Surrogate-model predictions

When a hexagonal NbN(10-10)/RuO2(110) stack is calculated with ML-r2SCAN+rVV10, the work of separation is 1.6 J/m².
We ran ML-r2SCAN+rVV10 on a cubic ZnS(110)/Rb2PtS2(001) stack and found that its work of separation is 0.3 J/m².